Formula & Space group & Theory & Result \\
\hline
Ca1 Ge1 La2 O6 & R$\bar{3}$ & ML-DFT-r2SCAN & elastic stiffness C33 200 GPa \\
Au1 Pd1 Zn1 Zr1 & F$\bar{4}$3m & ML-DFT-r2SCAN & Im ε$_{inter}$ at ħω = 1.5 eV 10.6 \\
calcium molybdenum oxide (CaMoO$_4$) & P2/c & ML-HSE06, on the structure from r2SCAN, of the electrons alone, at long wavelengths & refraction index 1.98 \\
LiNb(PO4)F & P-1 & ML-r2SCAN+U & mean atomic volume 12.0 A^3/atom \\
Ca1 La1 Pt1 Sb1 & F$\bar{4}$3m & ML-r2SCAN+rVV10 and r2SCAN & max. shear d coefficient 9.2 pC/N \\
MgPt6Al8 & R-3 & ML-DFT-r2SCAN & ħω_p (max) 5.41 eV \\
Cs2 K1 Np1 O6 & I4/mmm & ML-r2SCAN shifted to the HSE06 gap with spin–orbit coupling & Δn (long-wavelength limit) 0.043 \\
Ba5V3O12F & P63/m & ML-DFT-r2SCAN & phonon contribution to the static permittivity 7.4 \\
C$_9$H$_9$BrO$_3$ & P6$_3$mc & ML-r2SCAN+rVV10 & estimated slope of the minimum direct gap vs. ln(V/V$_0$) 1.00 eV \\
Co1 Mn1 Sc2 & P4/mmm & ML-DFT-r2SCAN & Poisson's ratio 0.228 \\
Mo3 O28 Pt3 Re2 Se2 & Imma & ML-r2SCAN+rVV10 & Debye temperature from the mean phonon frequency 795 K \\
Co1 Ni2 Si3 Sn1 Sr1 Ta1 & P$\bar{1}$ & ML-DFT-r2SCAN & Poisson's ratio 0.262 \\
Cr6 Ge2 Ta1 Ti3 & P$\bar{6}$m2 & ML-DFT-r2SCAN & small-sphere absorption in water over the 400–700 nm range 9.7 μm²/μm³ \\
Pd9 Ti1 Zr2 & P4/mmm & ML-DFT-r2SCAN & rms band velocity at the Fermi level 3.45 ×10⁵ m/s \\
Mo1 Sn2 Ti4 & I4/mcm & ML-DFT-r2SCAN & energy width of the spin-wave spectrum 255 meV \\
Rb2Ni2TeO6 & C2/m & ML-r2SCAN with spin–orbit coupling & valence-band spin-splitting energy 0.00 meV \\